Surrogate-model predictions

compound; theory; remark; work of separation [J/m²]
W2B(101) (I4/mcm)/BaSiN2(010) (Cmce); ML-estimated r2SCAN+rVV10; this method failed a lab check: work of separation; 0.82
P63/mmc RhTe(10-10) on C2/m Al2O3(100); ML-estimated r2SCAN+rVV10; this method failed a lab check: work of separation; 0.3
C2/m Ni3Sn4(001) on Pm-3m NbRh3(100); ML-estimated r2SCAN+rVV10; -; 3.7
Sr(111) on top of ζ-Fe2N-type V2C(110); ML-estimated r2SCAN+rVV10; this method has passed no lab check, and failed one on pairs that react; 2.07